A fitted model's guesses for known or invented materials.

We ran ML-r²SCAN+rVV10 on H₂₀C₃₅Br₅O₂F₇ (space group P1) and found that its effective mass of holes is 8 m_0.